Rough figures, taken from calculations and perturbed at random.

If you need the hole barrier from the first layer into the second for the HgCdSe (Hg content 56.25%)/MgSeTe (Te content 31.25%) heterojunction, (001) orientation, at the in-plane lattice constant of CdSe, approximate HSE06 + SOC gives about 0.26 eV.
The approximate PBE0 data give the transition level above valence band (0/-2) for C(O)–V(O) in beta-gallium sesquioxide (C2/m) as about 4.01 eV.
For diffusion of interstitial sulfur in corundum aluminum(III) oxide (R-3c, charge state -2), the approximate DFT-r2SCAN migration barrier (in all three dimensions) is 2.0 eV.
The approximate LDA (VASP, on a learned potential's structure, mesh ang: 40) data give the segregation energy per defect for a (20-23) grain boundary in ruthenium with oxygen occupying interstices 1 and 3 and replacing the host atom at the spacious site as -1.95 eV.
Based on approximate DFT-r2SCAN, the segregation energy (from the interior of InP) for a substitutional B impurity (Al or In site) at the In0.5Al0.5As/InP(001) interface (0.72×10¹⁴ cm⁻²) is estimated at about -0.06 eV.
Our approximate DFT-r2SCAN estimate of the free energy of segregation to grain boundaries for the Co(H) alloy at 550 K is about -0.28 eV.
The entry for Ga on Si's site next to interstitial H in 4H-SiC (P63mc) records the approximate DFT-HSE06 binding energy (positive if they attract) (between neutral defects) as about 3.9 eV.
For GeS on BiOI, the electron barrier from the lower sheet into the upper at the approximate r²SCAN+rVV10 with HSE06 band edges level of theory is 1.86 eV.
